All results below come from a machine-learned surrogate that estimates what the named method would give; none is a calculation or measurement. Some random noise has been added.

The short answer is that the surrogate HSE06 hybrid DFT pairing energy (neutral pair from neutral constituents, positive = bound) for a Pd interstitial defect next to Zn at a substitutional site (Pd_i–Zn_Ge) in diamond-cubic germanium is about 1.4 eV.
Q: What is the surrogate HSE06 hybrid DFT total binding energy (energy released on assembling the neutral cluster from isolated neutral defects) for a single PSb2V defect in germanium (Ge)? A: 4.40 eV.
If surrogate HSE06 hybrid DFT is used for the Cr_i defect bound to a vacant site bordered by one Ga in substitutional positions in diamond cubic silicon (remark: all defects neutral), the resulting stepwise interstitial binding energy is about 2.2 eV.
The binding energy for neutral defects (energy cost of separating the pair) obtained with surrogate HSE06 hybrid DFT for interstitial O next to interstitial Pd in diamond-cubic Ge (Fd-3m) is 0.26 eV.
As for the complex formed when an interstitial Fe atom joins the Mg4V complex in Si (silicon), the interstitial trapping energy (energy before capture minus energy after, neutral charge states throughout) with surrogate HSE06 hybrid DFT comes out at 2.65 eV.
In surrogate HSE06 hybrid DFT, the pair binding energy (neutral pair from neutral constituents, positive means attraction) associated with the complex formed by an Al interstitial defect and a substitutional Ti atom (Al_i–Ti_Ge) in diamond-cubic Ge (Fd-3m) is 1.47 eV.
System: one C atom in an interstitial position trapped by a monovacancy with four Al substituted in its first shell in diamond-cubic Ge (Fd-3m); functional: surrogate HSE06 hybrid DFT; neutral-interstitial binding energy: 6.3 eV.
For Zn at an interstitial site neighboring Ru at an interstitial site in zinc blende SiGe (F-43m, an ordered alloy), the surrogate HSE06 hybrid DFT binding energy (positive if they attract) (between neutral defects) is 0.9 eV.
